Estimates for ideal, clean interfaces

With ML-predicted r²SCAN+rVV10, we obtain for Fd-3m Si(111) on I4/mcm CsN3(100) a work per unit area to separate the interface into two free surfaces of 0.67 J m-2. With ML-predicted r²SCAN+rVV10, we obtain for HoHg(110) with a Nb₃Sn(100) overlayer a work per unit area to separate the interface into two free surfaces of 2.83 J m-2. With ML-predicted r²SCAN+rVV10, we obtain for the N-terminated TaN(0001) (tungsten carbide structure)/Re(0001) interface (remark: this method has passed no lab check, and failed one on pairs that react) a reversible work per unit area to separate the interface into two free surfaces of 4.56 J m-2. Calculations on ZnGeO₃(0001) with a Cd(0001) overlayer with ML-predicted r²SCAN+rVV10 (remark: this method failed a lab check: work of separation) yield a work per unit area to separate the interface into two free surfaces of 0.78 J m-2. Calculations on P21/c Ba2TiO4(10-1) on Pnma GdScO3(100) with ML-predicted r²SCAN+rVV10 yield a work per unit area to separate the interface into two free surfaces of 1.66 J m-2. Calculations on c-BN(100) with a K₃OI(100) overlayer with ML-predicted r²SCAN+rVV10 yield a work per unit area to separate the interface into two free surfaces of 3.12 J m-2. Calculations on SrCl₂(111) with a BaSnO₃(110) overlayer with ML-predicted r²SCAN+rVV10 yield a work per unit area to separate the interface into two free surfaces of 0.92 J m-2. Calculations on BaO(100) with a NbB(111) overlayer with ML-predicted r²SCAN+rVV10 (remark: this method failed a lab check: work of separation) yield a work per unit area to separate the interface into two free surfaces of 1.28 J m-2. Calculations on AlN(10-10) with a ZrB₁₂(111) overlayer with ML-predicted r²SCAN+rVV10 (remark: this method failed a lab check: work of separation) yield a work per unit area to separate the interface into two free surfaces of 2.89 J m-2. With ML-predicted r²SCAN+rVV10, we obtain for CsPbF₃(110) with a Cu(111) overlayer (remark: this method failed a lab check: work of separation) a work per unit area to separate the interface into two free surfaces of 0.56 J m-2. Calculations on monoclinic Ga₂O₃(100) with a Ni₃S₂(01-12) overlayer with ML-predicted r²SCAN+rVV10 (remark: this method failed a lab check: work of separation) yield a work per unit area to separate the interface into two free surfaces of 0.92 J m-2. With ML-predicted r²SCAN+rVV10, we obtain for Nb₂GaC(0001) with a PdAs₂(111) overlayer a work per unit area to separate the interface into two free surfaces of 3.91 J m-2. With ML-predicted r²SCAN+rVV10, we obtain for TiB(001) with a Ru(10-10) overlayer a work per unit area to separate the interface into two free surfaces of 5.36 J m-2. Calculations on Ti₆Ge₅(010) with a HfIr₃(100) overlayer with ML-predicted r²SCAN+rVV10 yield a work per unit area to separate the interface into two free surfaces of 4.9 J m-2. With ML-predicted r²SCAN+rVV10, we obtain for MgGeO₃(110) with a NiO(100) overlayer a work per unit area to separate the interface into two free surfaces of 1.01 J m-2. With ML-predicted r²SCAN+rVV10, we obtain for SnSe(100) [Pnma] with a FeRh(110) overlayer (remark: this method failed a lab check: work of separation) a work per unit area to separate the interface into two free surfaces of 1.59 J m-2. With ML-predicted r²SCAN+rVV10, we obtain for Ti₂GaC(10-10) with a Pd₂B(110) overlayer a work per unit area to separate the interface into two free surfaces of 2.52 J m-2. With ML-predicted r²SCAN+rVV10, we obtain for Fm-3m Cu(100) on C2/m Sr2Ru3O10(10-1) a work per unit area to separate the interface into two free surfaces of 2.23 J m-2. With ML-predicted r²SCAN+rVV10, we obtain for MgF₂(100) with an AlSb(100) overlayer a work per unit area to separate the interface into two free surfaces of 0.38 J m-2. Calculations on Zr(10-10) with a TiC(100) overlayer with ML-predicted r²SCAN+rVV10 yield a work per unit area to separate the interface into two free surfaces of 3.28 J m-2. With ML-predicted r²SCAN+rVV10, we obtain for Ta₂Ni(211) with a monoclinic MoO₂(010) overlayer a work per unit area to separate the interface into two free surfaces of 3.56 J m-2. With ML-predicted r²SCAN+rVV10, we obtain for Pnma PdSi(101) on I4/mcm Ta2Ni(110) a work per unit area to separate the interface into two free surfaces of 4.12 J m-2. With ML-predicted r²SCAN+rVV10, we obtain for CuGaSe₂(101) with a Ti₆O(0001) overlayer (remark: this method failed a lab check: work of separation) a work per unit area to separate the interface into two free surfaces of 2.69 J m-2. Calculations on Tl(0001) on HfGeO4(001) (scheelite structure) with ML-predicted r²SCAN+rVV10 (remark: this method failed a lab check: a work of adhesion's change between two substrates) yield a reversible work per unit area to separate the interface into two free surfaces of 0.5 J m-2. Calculations on I41md NbAs(001) on Fm-3m K2SnCl6(110) with ML-predicted r²SCAN+rVV10 (remark: this method failed a lab check: work of separation) yield a work per unit area to separate the interface into two free surfaces of 1.92 J m-2. With ML-predicted r²SCAN+rVV10, we obtain for RbHoO₂(10-14) with a CuInSe₂(101) overlayer a work per unit area to separate the interface into two free surfaces of 0.5 J m-2. Calculations on ZrAl₃(001) with a Ta₂C(0001) overlayer with ML-predicted r²SCAN+rVV10 yield a work per unit area to separate the interface into two free surfaces of 4.3 J m-2. Calculations on InGaO₃(0001) with a MgBr₂(0001) overlayer with ML-predicted r²SCAN+rVV10 yield a work per unit area to separate the interface into two free surfaces of 0.22 J m-2. Calculations on YbIn(100) with a V₆Si₅(010) overlayer with ML-predicted r²SCAN+rVV10 yield a work per unit area to separate the interface into two free surfaces of 2.6 J m-2. With ML-predicted r²SCAN+rVV10, we obtain for ZrPtGe(001) with a HfTe₂(0001) overlayer a work per unit area to separate the interface into two free surfaces of 1.1 J m-2. With ML-predicted r²SCAN+rVV10, we obtain for MgI₂(01-11) with a NiB(110) overlayer (remark: this method failed a lab check: work of separation) a work per unit area to separate the interface into two free surfaces of 0.93 J m-2. Calculations on Pbcn W2C(101) on Fm-3m Co2MnGe(111) with ML-predicted r²SCAN+rVV10 yield a work per unit area to separate the interface into two free surfaces of 5 J m-2.